Estimates, from a fitted model

Columns: ML-estimated thermal conductivity [W/(cm K)]; ML-estimated bulk modulus K [GPa]
In3Fe2As2S6 = 0.0152 43.3
CoSb0.94As0.06 = 0.185 135
Mg2C = 0.203 98
IrPZr = 0.071 218
Ca1.008Mg0.984Fe0.002Yb0.003Mn0.003C2O6 (R-3) = 0.059 98
Nb2PtS6 = 0.142 52
Cl6Cs4Sn = 0.00333 12.4
Sr0.92Ir0.08I2 = 0.0068 19.2
NiSSn = 0.0284 101
Pb0.8Ge0.2S = 0.0062 34.3
P3Pt = 0.230 169
MoSiTe3 = 0.0166 41.8
In0.71Sb1.29O0.3 = 0.0151 40.4
rhombohedral Li2Zr0.85Ti0.15TeO6 (R3) = 0.0369 124
Rh2SiV = 0.087 234
AuCsO2 = 0.0221 27.3